ML estimates for possibly hypothetical materials.

According to ML-r2SCAN+rVV10, quasi-harmonic to first order, lithium tetrachlorozincate [Fd-3m] has a mean linear thermal expansion at 300 K by r2SCAN of 29.0 10⁻⁶/K. According to ML-r2SCAN, quasi-harmonic to first order, Zr5Al2SiN [I4/mcm] has a mean linear thermal expansion at 300 K by r2SCAN of 7.8 10⁻⁶/K.